1. cubic Ce₆Si₂OsRu₈ (No. 221): ML-r²SCAN interband part of Im ε(ω) at a photon energy of 1 eV 42.7
2. rhombohedral Sr₂Mn₃SnHPt₇ (No. 160): ML-r²SCAN interband part of Im ε(ω) at a photon energy of 1 eV 32.0
3. tetragonal tantalum sulfide (Ta₈S) (No. 136): ML-r²SCAN interband part of Im ε(ω) at a photon energy of 1 eV 46.2
4. Sr3PdAl3Sn2 (P-62m): ML-r²SCAN interband part of Im ε(ω) at a photon energy of 1 eV 23.0
5. cubic intermetallic Zn₃Ni₆Ga₂ (No. 229): ML-r²SCAN interband part of Im ε(ω) at a photon energy of 1 eV 42.3
6. V5Pd2N (Pbam): ML-r²SCAN interband part of Im ε(ω) at a photon energy of 1 eV 48.2
7. monoclinic lanthanum rhodium silicide (La₂Rh₆Si) (No. 12): ML-r²SCAN interband part of Im ε(ω) at a photon energy of 1 eV 44.1
8. tetragonal intermetallic CaRuSc₂Al (No. 119): ML-r²SCAN interband part of Im ε(ω) at a photon energy of 1 eV 30.0
9. Np3Ba4 (I-43d): ML-r²SCAN interband part of Im ε(ω) at a photon energy of 1 eV 34.4
10. tetragonal DyMg₂Mn₂AlCu (No. 83): ML-r²SCAN interband part of Im ε(ω) at a photon energy of 1 eV 42.0
11. orthorhombic strontium samarium gallium germanide (Sr₆Sm₈Ga₇Ge) (No. 62): ML-r²SCAN interband part of Im ε(ω) at a photon energy of 1 eV 26.9
12. tetragonal intermetallic Mg₂Rh₃IrSn₄ (No. 115): ML-r²SCAN interband part of Im ε(ω) at a photon energy of 1 eV 31.6
13. monoclinic intermetallic SrIrAl₁₁ (No. 12): ML-r²SCAN interband part of Im ε(ω) at a photon energy of 1 eV 67
14. monoclinic intermetallic Sr₂InSn₄ (No. 11): ML-r²SCAN interband part of Im ε(ω) at a photon energy of 1 eV 35.6
15. CaRhZn4 (F-43m): ML-r²SCAN interband part of Im ε(ω) at a photon energy of 1 eV 14.5
16. LuPdO3 (R-3c): ML-r²SCAN interband part of Im ε(ω) at a photon energy of 1 eV 4.41